Estimated by a model fitted to DFT

crystal  space group  system  functional  activation energy for migration [eV]
SiC  F-43m  Cr atom at an interstitial site carrying total charge 0, 3C  surrogate r2SCAN  3.05